Estimates, from a fitted model

ML-estimated Debye characteristic temperature [K]:
DySc4Cu is 259
PtSi5Tm (space group No. 123) is 379
GaHfPd2 is 188
GdSb1.03Te0.97 is 225
BaGa9Ni2 is 290
Ir13Sc57 is 278
GeHfIr is 288
CrSI is 219